The following values are all machine-learning estimates of the named functional's results, rather than calculations or measurements. Some random noise has been added.

Applied to Ta (110) on CaF$_2$ (111) (fluorite type) with a sheet density of 1.4e15 S atoms per cm² where the two meet (remark: not checked against measurements), ML-r2SCAN gives the relaxed separation work as 0.21 J/m².
Applied to Pd (111) on Y$_2$SiO$_5$ (001) (X2 oxyorthosilicate type) with O at a dose of 4.1e14 cm^-2 trapped beneath the film (remark: not checked against measurements), ML-r2SCAN gives the work of separation as 0.83 J/m².
The relaxed adhesion energy (work per area to split the interface, minimized over which surface keeps the impurity) for a layer of Ir (001) on a substrate of Al$_2$O$_3$ (0001) (corundum structure) with 9.4 atoms/nm² of O sandwiched between them (remark: this method failed a lab check: a work of adhesion's change between two substrates), according to ML-r2SCAN+rVV10, is 1.4 J/m².
Checked the ML-r2SCAN+rVV10 work of adhesion (energy per area to part the interface into relaxed surfaces, leaving the impurity where the energy is lower) for B-ended Ta$_2$B (001) (CuAl2 type) coated with Cd (0001), with Zr at a coverage of 1/2 ML at the boundary (remark: this method has passed no lab check, and failed one on pairs that react) and got 2.51 J/m².
Method: ML-r2SCAN; property: relaxed work of separation (cost per unit area of detaching the film, with the impurity on the more favourable face); structure: Sn (100) on Mo-ended Mo$_2$B (001) (CuAl2 type) with S at 0.20 monolayer coverage trapped beneath the film (remark: not checked against measurements); value: 1.7 J/m².
Turning to the interface between Cr (110) and LiTaO$_3$ (10$\bar{1}$0) (lithium niobate type) containing C impurities at 2.1e14 cm⁻² (remark: this method failed a lab check: a work of adhesion's change between two substrates), the ML-r2SCAN+rVV10 relaxed separation energy per unit area amounts to 1.6 J/m².
What does ML-r2SCAN+rVV10 give for the work of separation after relaxation of the Rh (111)/HfO$_2$ (001) (tetragonal zirconia structure) interface after the addition of 9.2 atoms of H per square nanometre (remark: this method failed a lab check: a work of adhesion's change between two substrates)? 0.6 J/m².
Density functional theory with ML-r2SCAN+rVV10 puts the relaxed separation work (lower of the values for leaving the impurity on the film or on the substrate) for the Cu (111)/MgB$_2$ (10$\bar{1}$1) (aluminium diboride type) interface after the addition of 13.3 B atoms per square nanometre (remark: this method has passed no lab check, and failed one on pairs that react) at about 2.6 J/m².
With ML-r2SCAN+rVV10, the relaxed film-substrate work of separation for Cd (0001) on Mo-ended SrMoO$_3$ (001) (cubic perovskite type) with C at an areal density of 2.1 nm^-2 where the two meet (remark: this method has passed no lab check, and failed one on pairs that react) is about 1.41 J/m².
We report the ML-r2SCAN+rVV10 relaxed adhesion energy (work per area to split the interface, minimized over which surface keeps the impurity) for the In (101)-on-B-ended VB$_2$ (0001) (aluminium diboride type) interface carrying 4.3 atoms/nm² of H (remark: this method has passed no lab check, and failed one on pairs that react) as 1.1 J/m².
Evaluating the interfacial work of separation for the Ir (111)/Sr-ended SrHfO$_3$ (010) (orthorhombic perovskite type) stack with 0.80 ML of O between the layers (remark: not checked against measurements) with ML-r2SCAN gives 0.6 J/m².
Next is a layer of Ir (111) on a substrate of Sr-ended SrHfO$_3$ (010) (orthorhombic perovskite type) with P at 2/3 monolayer coverage sandwiched between them (remark: this method failed a lab check: a work of adhesion's change between two substrates), where ML-r2SCAN+rVV10 puts the impurity-modified work of separation at 0.68 J/m².
For reference, the ML-r2SCAN+rVV10 separation energy per unit area (after relaxation, impurity kept on the side that minimizes the energy) for a layer of Sn (100) on a substrate of TiN (001) (rock salt type) with 2.2 atoms of O per square nanometre sandwiched between them (remark: this method has passed no lab check, and failed one on pairs that react) is 1.07 J/m².
Note that the ML-r2SCAN relaxed adhesion energy (work per area to split the interface, minimized over which surface keeps the impurity) for MoSi$_2$ (001) (molybdenum disilicide type) covered first with 1.5e15 F atoms per square centimetre and then with TiN (001) (remark: not checked against measurements) is 0.62 J/m².
